Predictions of a model fitted to DFT for known or invented materials (not simulated directly).

Compound, Symmetry, Functional, F_vib including zero-point energy at 100 K [meV/atom]
Ir3WO6(BO3), P63, ML-r²SCAN, 83.8
NiBi7, R-3m, ML-r²SCAN, -0.6
Ca3Be6Ge6Sb2O24, P-1, ML-r²SCAN, 81.9
MnNiGe8, Im-3m, ML-r²SCAN, 23.7
Ta2N, Pbcn, ML-r²SCAN, 50.7
SrCa2(SiO3)2F2, Cmcm, ML-r²SCAN, 73.3
Ba14Er5In7Ga3Ag7, P4/mmm, ML-r²SCAN, 2.3
SrCaOs7O18, P1, ML-r²SCAN, 67.3
Cs3K2Sb5Se10, P-1, ML-r²SCAN, 8.6
HgP3S3I2Cl4, P-4m2, ML-r²SCAN+rVV10, 29.0
SrLaV5Fe5O22, R32, ML-r²SCAN+U, 69.0
Ag2CdSnSe2S2, Fmm2, ML-r²SCAN+rVV10, 17.1
MnFeVO5, Pnma, ML-r²SCAN+U, 67.2
Na4Sc3BTe6O2, P-1, ML-r²SCAN, 31.9
Ba2CaS3, P63mc, ML-r²SCAN, 23.3
pyrochlore Dy2Ge2O7, -, ML-r²SCAN, 69.4
BaSrCeZrO6, P4mm, ML-r²SCAN, 45.6
Sr2VBiO6, P21/c, ML-r²SCAN+U, 50.3
BaSrHgSe3, P-4m2, ML-r²SCAN+rVV10, 9.5
KGdSe2O8, C2/c, ML-r²SCAN, 66.4
BaFe2O(BO3)2, R32, ML-r²SCAN, 85.4
Ru3Sb2, Cmcm, ML-r²SCAN, 24.4
MgAg3Ge2, R-3m, ML-r²SCAN, 13.6
CaLaAl3S7, P21, ML-r²SCAN, 42.1
Li5FeF8, Cmmm, ML-r²SCAN+U, 57.1
Ca4MgTe5, R-3m, ML-r²SCAN+rVV10, 17.2
La5Si3, P63/mcm, ML-r²SCAN, 14.9
Li2InAlS4, I-4, ML-r²SCAN, 46.0
Hf4BN3, R-3m, ML-r²SCAN, 59.1
Ag3PbF7, P-3, ML-r²SCAN, 27.7
TlAuCl4, C2/c, ML-r²SCAN+rVV10, 17.2
Nd2(SO4)3, C2/c, ML-r²SCAN, 90.7